Approximate values from a learned model (not calculations)

[ML-HSE06+SOC] GaAs0.5P0.5/In0.0625Ga0.9375P on Al0.5Ga0.5P(001) (remark: this method failed a lab check): CBO (second layer − the first layer) = 0.0 eV
[ML-r2SCAN meta-GGA] CuBe₂BS₄ in I4̄, temperature: 300: mean κ_lat at 300 K with no phonon–isotope scattering (r2SCAN phonon BTE) = 21 W m⁻¹ K⁻¹
[ML-r2SCAN meta-GGA] Sr8Cu3Sn4N5 in Immm, (011) surface: work function φ = 2.8 eV
[ML-r2SCAN+rVV10] P63mc MgTe(11-20) on I-42d CaGeN2(100) (remark: this method failed a lab check): interfacial work of separation = 1.4 J m⁻²
[ML-HSE06+SOC] interface of InGaAs (In content 43.75%) with InAlP (In content 12.5%) on a (001) GaP substrate (remark: this method failed a lab check): CBO (second layer − the first layer) = 0.0 eV
[ML-r2SCAN meta-GGA] La₂PdAs₂ in P6₃/mmc: plasma frequency ωp = 1.1 eV
[ML-r2SCAN with HSE06's shift] amorphous Fe81Al19 oxide (remark: a learned potential made the glass; this method failed a lab check): estimated band gap energy by the Tauc method = 3.9 eV
[ML-r2SCAN meta-GGA] ZrSi gate on HfO₂ (remark: a learned potential made the glass): ideal work of separation with unrelaxed surfaces = 2.4 J m⁻²
[ML-HSE06+SOC] Zn0.0625Cd0.75Mg0.1875S/Al0.4375Ga0.5625As0.5P0.5 on GaAs(001) (remark: this method failed a lab check): CBO (second layer − the first layer) = 0.7 eV
[ML-r2SCAN+rVV10 with HSE06 band edges] Ag(111)/La₂SiO₅(1̄01) (X1 oxyorthosilicate structure) interface: Ec − EF at the interface = 3.0 eV
[ML-r2SCAN with HSE06's shift] ZrTaOx glass (Zr:Ta = 87:13) (remark: a learned potential made the glass; this method failed a lab check): estimated band gap energy by the Tauc method = 4.9 eV
[ML-HSE06 hybrid DFT] YScO₂Se in P2₁/m, O monovacancy (remark: further charges may be stable): trap level Et − Ev (+/0) = 2.3 eV
[ML-r2SCAN meta-GGA] SiSrOx glass (Si:Sr = 77:23) (remark: a learned potential made the glass): DC dielectric constant = 6.2
[ML-r2SCAN meta-GGA] Be₁₀O₇N₂ in P3m1: low-frequency dielectric constant = 8
[ML-r2SCAN+rVV10 with HSE06 band edges] Hf(0001) contact to 1L-α-In₂Se₃ (tetrahedral In down) (remark: this method failed a lab check): Ec − EF at the interface = 0.6 eV
[ML-r2SCAN+rVV10] palmierite-type Ba₃P₂O₈(0001)/orthorhombic BaH₂(001), lattice match 2 (remark: this method failed a lab check): interfacial work of separation = 0.7 J m⁻²
[ML-r2SCAN meta-GGA] Ba₃GeO₅ in P2₁ (remark: without LO-TO splitting): ω_max(Γ) = 748 cm⁻¹
[ML-r2SCAN meta-GGA] LaFe₂In₄ in I4/mmm: plasma frequency ωp = 2.8 eV
[ML-r2SCAN meta-GGA] LaNdAl6 in P-6m2: orientation-averaged linear expansion coefficient α(300 K) = 13 ppm/°C
[ML-r2SCAN meta-GGA] KLiTiO₃ in P1, at T = 300 K: lattice thermal conductivity κ_pure of isotopically pure material = 2.8 W m⁻¹ K⁻¹
[ML-HSE06+SOC] interface of AlAsSb (Sb content 75%) with Zn₀.₅Mg₀.₅S₀.₂₅Te₀.₇₅ on a (001) CdTe substrate (remark: this method failed a lab check): VBO (first layer − the second layer) = 0.7 eV
[ML-r2SCAN meta-GGA] (Be,Sn)Ox-inserted amorphous SiO₂/HfO₂ at a cation dose of 3.6×10¹⁴ cm⁻² (50% Be, 50% Sn) (remark: a learned potential made the glass; this method failed a lab check; the HfO2 is largely crystalline): threshold voltage shift ΔVth = 0.02 V
[ML-r2SCAN meta-GGA] AgMg₂InSe₄ in Cm: shear modulus G = 14 GPa
[ML-r2SCAN+rVV10 with HSE06 band edges] BiSb₇S₁₂ in C2/m, native Bi interstitial (remark: further charges may be stable): trap level Et − Ev (+/0) = 1.5 eV